1. monoclinic Al₂O₃ (100) on Ca₂ZnN₂ (001), lattice match 2: ML-r²SCAN+rVV10 (remark: this method failed a lab check) work of separation W_sep 0.87 J/m^2
2. CrB (021) on AlWO₄ (201̄): ML-r²SCAN+rVV10 (remark: this method failed a lab check) work of separation W_sep 2.13 J/m^2
3. Pnma CaTiO3(100) on P63/mmc AgCoO2(0001): ML-r²SCAN+rVV10 (remark: this method failed a lab check) work of separation W_sep 1.15 J/m^2
4. I-42d AgAlS2(101) on P21/c As2S3(010): ML-r²SCAN+rVV10 (remark: this method failed a lab check) work of separation W_sep 0.35 J/m^2
5. InGaO₃ (0001) on Ho₂O₂Se (0001): ML-r²SCAN+rVV10 (remark: this method failed a lab check) work of separation W_sep 1.49 J/m^2
6. Pnnm Zr2Se(010) on Fd-3m Ge(111), fit 3: ML-r²SCAN+rVV10 (remark: this method failed a lab check) work of separation W_sep 2.54 J/m^2
7. Ta₂N (101̄0) on GaAs (110): ML-r²SCAN+rVV10 (remark: this method failed a lab check) work of separation W_sep 2.20 J/m^2
8. P42/mnm MgSb2O6(001) on P42/mnm SnO2(110), fit 2: ML-r²SCAN+rVV10 (remark: this method failed a lab check) work of separation W_sep 1.81 J/m^2
9. Ti₃Al (101̄0) on Si₃Ge (112) [diamond structure (110)]: ML-r²SCAN+rVV10 (remark: this method failed a lab check) work of separation W_sep 3.42 J/m^2
10. Ti₂AlN (0001) on BiGaO₃ (001): ML-r²SCAN+rVV10 (remark: this method failed a lab check) work of separation W_sep 3.31 J/m^2
11. Bi₄Ge₃O₁₂ (100) on AlSb (111)A, lattice match 2: ML-r²SCAN+rVV10 (remark: this method failed a lab check) work of separation W_sep 1.75 J/m^2
12. AlN (101̄0) on MgI₂ (0001), lattice match 2: ML-r²SCAN+rVV10 (remark: this method failed a lab check) work of separation W_sep 0.30 J/m^2